Estimates, from a fitted model

Columns: ML-estimated band gap [eV]; ML-estimated static dielectric constant; ML-estimated H_V [gigapascals]; ML-estimated average volume per atom [Å³ per atom]
HfSbIr | 1.8 18.8 7.9 20.3
Cr4Hg2Ge6Bi6S23 | 1.1 38.4 1.90 22.3
Ag3PS3 | 2.4 14.7 1.31 20.6
Al1.26ZnGa0.74O4 | 5.7 9.2 13.1 9.82
TlGd0.95Nd0.05S2 | 2.2 24.3 1.73 26.3
Al0.88Ga0.12As | 2.2 10.5 5.8 22.6
P4/nmm RbMgBi | 0.04 12.6 1.28 35.1
Pna21 Mg0.25Mn0.75SiN2 | 3.7 11.2 14.8 10.86
RbLa3GeO7 | 5.0 16.3 6.6 16.51
Cl2Ge2O11Te4 | 4.3 9.9 3.22 16.36
Co0.89Fe0.11Se | 0.65 17.4 3.76 16.86
KGeAsO5 | 4.6 8.4 4.82 13.93
Sc3ZnS5 | 2.0 15.0 4.52 20.4
Sr9Li2V2Cl6O18 | 3.2 8.5 3.11 16.75
GaO6Sb0.06Sr2Ta0.94 | 4.4 22.4 10.1 12.28
CsAlAg3Te4 | 1.8 9.1 1.19 32.5
RbCd4In1.25Ga3.75Te12 | 1.5 11.1 1.69 33.1
Pnma KEuBr3 | 3.0 6.7 0.57 35.7
RuSe1.84S0.16 | 0.9 19.5 11.5 17.20
Ge0.74Sn0.26S | 1.4 26.0 1.19 21.8
Gd2.4Sc1.6S6 | 1.9 22.4 3.23 21.4
CrGeS3 | 1.4 10.7 3.38 19.46
Cu1.12Al0.9Se1.88 | 2.6 8.4 2.85 21.4
La2InAsO7 | 4.1 16.4 6.4 13.92